## orthorhombic BaCa4Mg2Ga14SnAu (No. 44)
ML-DFT (r2SCAN) results
wavelength (dip in reflectance): 608 nm

## orthorhombic YMn2Ga3 (No. 63)
ML-DFT (r2SCAN) results
wavelength (dip in reflectance): 469 nm